# Predictions of a model fitted to DFT for real and hypothetical materials

We ran ML-r2SCAN meta-GGA on the (100) surface plane of Ag₂GeS₃ (Cmc2₁, orthorhombic) and found that its VBM depth below vacuum is 5.9 eV. When Ba3MnSn6S10 (Ccc2) is calculated with ML-HSE06 hybrid DFT, the electronic contribution to the dielectric constant is 7.6. We ran ML-GW (G₀W₀@r2SCAN) on Ca3Al3As5 (P21/c) and found that its estimated band gap is 2.4 eV. When melt-quenched amorphous 53HfO₂·47GeO₂ is calculated with ML-r2SCAN meta-GGA (remark: a learned potential made the glass), the static k value is 13. When C5H11CoNO7S (P21) is calculated with ML-r2SCAN+rVV10, the incompressibility is 27 GPa. We ran ML-r2SCAN+rVV10 on the (101) surface of Zr4W4O19 (C222) and found that its VBM depth below vacuum is 4.9 eV. We ran ML-r2SCAN meta-GGA on intermetallic HfIn₂Ru₃ (P-3m1, trigonal) and found that its incompressibility is 195 GPa. We ran ML-HSE06 hybrid DFT on intermetallic Ni₂AgRh₃ (P4/mmm, tetragonal) and found that its estimated band gap is 0.0 eV. We ran ML-r2SCAN with HSE06 band edges on a film of Lu₃Si₅ on AlN(000-1) (remark: this method failed a lab check) and found that its barrier height Φ_Bn is 1.8 eV. When Tm and Ga on each other's sites in Tm3GaC (Pm-3m) (charge: 0) is calculated with ML-r2SCAN meta-GGA, the formation energy of a pair of neighbouring anti-site defects is 5.6 eV. When a film of CaGe₂ on c-BN(001) is calculated with ML-r2SCAN meta-GGA, the interfacial energy σ is 3.4 J/m². When Mg5PdBa6 (Immm) is calculated with ML-r2SCAN meta-GGA, the ΔH_f is -0.1 eV/atom.